Estimated by a model fitted to DFT

Within ML-r2SCAN+rVV10, a film of hexagonal zirconium monotelluride (10$\bar{1}$1) on trigonal Co$_{2}$AlSi$_{2}$ (0001) is found to have a work of interfacial separation of 2.82 J/m².
a film of cubic ScPd$_{3}$ (110) on cubic zinc gallate (100) was studied in ML-r2SCAN+rVV10 (remark: this method failed a lab check: work of separation), where its work of interfacial separation equals 2.96 J/m².
a film of tetragonal Pd$_{4}$Se (100) on cubic barium oxide (100) was studied in ML-r2SCAN+rVV10 (remark: this method failed a lab check: work of separation), where its work of interfacial separation equals 1.44 J/m².
Ag(111) on Sr-ended SrZrO3(010) (orthorhombic perovskite structure) was studied in ML-r2SCAN+rVV10 (remark: this method failed a lab check: a work of adhesion's change between two substrates), where its work of separation (WoS) equals 0.75 J/m².
a film of tetragonal InGaSb$_{2}$ (100) [zincblende (110)] on hexagonal CaIn$_{2}$P$_{2}$ (0001) was studied in ML-r2SCAN+rVV10, where its work of interfacial separation equals 1.3 J/m².
Within ML-r2SCAN+rVV10, a film of trigonal Zr$_{5}$Te$_{6}$ (10$\bar{1}$0) on tetragonal tetrapalladium sulfide (110) is found to have a work of interfacial separation of 2.7 J/m².
P63/mmc RhTe(10-10) on C2/c Cu6Sn5(100) was studied in ML-r2SCAN+rVV10, where its work of interfacial separation equals 1.39 J/m².
Within ML-r2SCAN+rVV10, a film of hexagonal magnesium (0001) on rhombohedral La$_{4}$Ti$_{3}$O$_{12}$ (10$\bar{1}$4) (remark: this method failed a lab check: work of separation) is found to have a work of interfacial separation of 0.84 J/m².
Within ML-r2SCAN+rVV10, a film of monoclinic niobium triselenide (001) on cubic FeNi$_{3}$ (100) is found to have a work of interfacial separation of 2.63 J/m².
a film of copper (111) on rock salt-structured titanium carbide (001) was studied in ML-r2SCAN+rVV10 (remark: this method has passed no lab check, and failed one on pairs that react), where its work of separation (WoS) equals 2.45 J/m².
Pm-3m FeRh(110) on P41212 SiO2(001) was studied in ML-r2SCAN+rVV10 (remark: this method failed a lab check: work of separation), where its work of interfacial separation equals 2.2 J/m².
Within ML-r2SCAN+rVV10, a film of cubic lead (111) on orthorhombic CaAg (111) is found to have a work of interfacial separation of 1.26 J/m².